# ML estimates

Calculations on C8H11ClCoV3O5P [C2/m] with ML-HSE yield a predicted band gap of 2.7 eV.
With an ML model of a dielectric-dependent hybrid with spin–orbit coupling, we obtain for the β-Ga₂O₃/β-Ga₁.₇₅Al₀.₂₅O₃ heterojunction, (001) orientation, at the in-plane lattice constant of β-Al₁.₅In₀.₅O₃ (remark: this method failed a lab check) a CBM of β-Al₀.₂₅Ga₁.₇₅O₃ relative to β-Ga₂O₃ of 0.2 eV.
With ML-r2SCAN+rVV10, we obtain for Au(001) on CaF2(111) (fluorite structure) (remark: this method failed a lab check) a reversible work per unit area to separate the interface into two free surfaces of 0.4 J m-2.
With ML-r2SCAN+rVV10, we obtain for Sr₂Nb₃Pd₈Sn₅ [I4/mmm, no. 139] a predicted band gap of 0.0 eV.
With ML-r²SCAN, we obtain for SrIr6B4 [P6/mmm] a predicted band gap of 0.0 eV.
Calculations on a-AsS (atomic ratio As:S = 27:73) with ML-r2SCAN+D3 (remark: a learned potential made the glass) yield a predicted E_gap (excl. tail states) of 2.2 eV.
Calculations on amorphous Sr40Sb32Ti28 oxide with ML-r²SCAN (remark: a learned potential made the glass) yield a predicted energy gap including band tails of 3.4 eV.
Calculations on the Al₀.₀₆₂₅In₀.₉₃₇₅As/In₀.₃₁₂₅Al₀.₂₅Ga₀.₄₃₇₅As₀.₇₅Sb₀.₂₅ heterojunction, (001) orientation, at the in-plane lattice constant of AlAs₀.₂₅Sb₀.₇₅ with ML-HSE06 with spin–orbit coupling (remark: this method failed a lab check) yield a VBM of In₀.₉₃₇₅Al₀.₀₆₂₅As relative to In₀.₃₁₂₅Al₀.₂₅Ga₀.₄₃₇₅As₀.₇₅Sb₀.₂₅ of -0.2 eV.